Machine-learning estimates, not calculations

## hexagonal Lu(10$\bar{1}$1) covered by hexagonal Cd(0001)
ML-estimated r²SCAN+rVV10 results
work of separation: 2.1 J/m²

## Pm-3m CoAl(110) on I222 Ag2BaSnSe4(010)
ML-estimated r²SCAN+rVV10 results
remark: this method failed a lab check: work of separation
work of separation: 1.7 J/m²

## tetragonal MoO$_{2}$(100) covered by hexagonal YCo$_{5}$(10$\bar{1}$0)
ML-estimated r²SCAN+rVV10 results
work of separation: 2.44 J/m²

## orthorhombic Pb$_{3}$O$_{4}$(110) covered by trigonal AgScSe$_{2}$(0001)
ML-estimated r²SCAN+rVV10 results
work of separation: 0.8 J/m²

## monoclinic Ag$_{2}$SiS$_{3}$(001) covered by cubic CdO(100)
ML-estimated r²SCAN+rVV10 results
work of separation: 0.55 J/m²

## cubic LiF(100) covered by tetragonal AgLaOS(102)
ML-estimated r²SCAN+rVV10 results
work of separation: 0.51 J/m²

## tetragonal BPO$_{4}$(100) covered by cubic Cr$_{3}$Si(100)
ML-estimated r²SCAN+rVV10 results
remark: this method failed a lab check: work of separation
work of separation: 0.73 J/m²

## Fm-3m ScB12(111) on R-3m NaScO2(0001)
ML-estimated r²SCAN+rVV10 results
remark: this method failed a lab check: work of separation
work of separation: 0.93 J/m²

## P6/mmm YB2(10-11) on P6322 Ni3N(0001)
ML-estimated r²SCAN+rVV10 results
work of separation: 3.79 J/m²

## tetragonal CoPt(001) covered by cubic ZrC(100)
ML-estimated r²SCAN+rVV10 results
work of separation: 3.23 J/m²

## rhombohedral Bi$_{2}$Te$_{3}$(0001) covered by rhombohedral Y$_{2}$C(0001)
ML-estimated r²SCAN+rVV10 results
remark: this method failed a lab check: work of separation
work of separation: 1.96 J/m²

## rhombohedral MgPSe$_{3}$(0001) covered by orthorhombic InVO$_{4}$(010)
ML-estimated r²SCAN+rVV10 results
work of separation: 0.22 J/m²